| Compound | Symmetry | Theory | Elastic shear modulus [GPa] |
|---|---|---|---|
| PdFe₇CrMn | P321, no. 150 | ML-r2SCAN | 68 |